Properties predicted by machine learning for materials that may not exist (not simulated directly):

With ML-r2SCAN+rVV10, we obtain for N₁₄H₁₄MgO₈ (P-1) an elastic stiffness C13 of 20 GPa. Calculations on the Fe-Hf compound Fe₇Hf (I4/mmm) with ML-r²SCAN yield a reflectance at a wavelength of 450 nm of 51.4 %. Calculations on the La-Ni-Al compound La₃Ni₂Al₉ (Immm) with ML-r²SCAN yield an elastic stiffness C12 of 50 GPa. With ML-r2SCAN+rVV10 shifted to the HSE06 gap, we obtain for AuN₂Te (P-1) an ideal PCE at 0.5 μm absorber thickness (direct transitions only) of 19.1 %. With ML-r²SCAN, we obtain for a neutral Sr vacancy in Sr7Hf(BO3)6 (R-3) (Sr-rich) a formation energy without structural relaxation of 10.7 eV. Calculations on NaCoPaO₄ (sodium cobalt protactinium oxide) (Imma) with ML-r2SCAN+U yield an estimated band-gap energy (incl. SOC) of 2.86 eV. With ML-r2SCAN+rVV10, we obtain for Ca₄Sb₂Se (I-42d) a valence band DOS mass of 0.70 m₀. With ML-r²SCAN, we obtain for Sc4SbAsSe2 (P2/m) a bare intraband plasma frequency ħω_p of 4.02 eV.